Machine-learning estimates, not calculations

ferroelectric orthorhombic HfO₂, pair made of tantalum substituting for hafnium and the carbon interstitial (Ta_Hf–Cᵢ); ML-predicted HSE06 (remark: shallow levels aren't counted); E(+5/+3) - E_VBM 2.9 eV